Crystal	Space group	System	Functional	Remark	Result
ThSe3 bilayer	-	-	ML-r2SCAN+rVV10	this method failed a lab check	work of adhesion 0.277 J/m²
As2Te2Se	R-3m, No. 166	neutral selenium vacancy (V_Se), selenium-rich environment	ML-r2SCAN+rVV10	-	ΔEf 1.74 eV
O in Ta at 800 K	-	-	ML-r2SCAN	-	intergranular segregation free energy -1.33 eV
CaMgSi	Pnma	(100) surface	ML-r2SCAN	-	surface formation energy 0.91 J/m²
Sc6Al4Cu4O19	C2, No. 5	-	ML-r2SCAN, quasi-harmonic to first order	-	mean linear thermal expansion coefficient at room temperature from r2SCAN 7.3 ppm/°C
InAs with an a-Hf0.9Si0.1O2 overlayer	-	-	ML-r2SCAN with hybrid band edges	a learned potential made the glass; this method failed a lab check	conduction band offset Ec(insulator) − Ec(semiconductor) 3.56 eV
In0.25Ga0.75Sb/CdSe0.5Te0.5 on GaSb(001)	-	-	ML-HSE06 + spin-orbit coupling	this method failed a lab check	valence band offset Ev(first layer) − Ev(second layer) 0.96 eV
CdSe (000-1) with a W overlayer	-	-	ML-r2SCAN	-	areal energy density of the interface 1.70 J/m²
Bi2MgO6 (100) on InP (111)B	-	-	ML-r2SCAN+rVV10 with HSE06 band edges	-	valence band offset Ev(film) − Ev(substrate) -1.57 eV
Ta4Nb3	Pm-3m, No. 221	-	ML-r2SCAN	-	formation energy per atom 0.01 eV/atom
ordered Mg0.5Hg0.5Te	Pmc21, No. 26	mercury on the tellurium site (Hg_Te)	ML-DD-RSH-CAM	further charges may be stable	acceptor ionization energy (-/0) 1.68 eV
HfS2 monolayer on a NiAl (110) electrode	-	-	ML-r2SCAN+rVV10 with HSE06 band edges	this method failed a lab check	electron Schottky barrier 0.31 eV
LaHf8H12O24	P-1	-	ML-r2SCAN	-	r2SCAN-calculated ε_inf 3.50
Y5Ru	Cmmm, No. 65	-	ML-r2SCAN, from the Fermi surface	-	average Drude plasma frequency 2.20 eV
C16H8F6O2	P21/m, No. 11	(1 0 0) surface plane	ML-r2SCAN+rVV10	-	ionization potential (IP) 5.80 eV
CaZn8Fe3(PO4)8	P-1	-	ML-r2SCAN+U	-	formation energy per atom -2.30 eV/atom
TaNi on amorphous HfSiO4	-	-	ML-r2SCAN	a learned potential made the glass	unrelaxed work of adhesion 1.72 J/m²
LuAl3Ni5Ge3	P4/nmm, No. 129	(0 0 1) surface plane	ML-r2SCAN	-	surface formation energy 1.35 J/m²
LiNb2O4H	R-3m	-	ML-r2SCAN	without LO-TO splitting	highest phonon wavenumber at q = 0 (without LO–TO splitting) 1884 cm^-1
SrCuMgTe3	Cmcm	-	ML-r2SCAN+rVV10	-	estimated bandgap 0.00 eV
La11Pd4In9	Cmmm, No. 65	(1 2 0) surface plane	ML-r2SCAN	-	surface formation energy 0.94 J/m²
Ca4HfGeO8	P21/m, No. 11	hafnium interstitial (Hf_i), under the most favorable growth conditions for the defect	ML-r2SCAN with HSE06 band edges	further charges may be stable	ΔHf (EF = E_VBM + Eg/2) 4.22 eV
LiGe2N3	Cmc21, No. 36	nitrogen vacancy (V_N), under the most favorable growth conditions for the defect	ML-r2SCAN with HSE06 band edges	further charges may be stable	ΔHf (EF = E_VBM + Eg/2) 1.53 eV
Sr2RhPd	Amm2	-	ML-r2SCAN	-	shear modulus 20.7 GPa